Output of a DFT surrogate for possibly hypothetical materials (not calculations).

At the ML-DFT-r2SCAN level, YAu6Sn [C2/m] shows a localized surface plasmon resonance quality factor −ε1/ε2 at 633 nm of 0.72.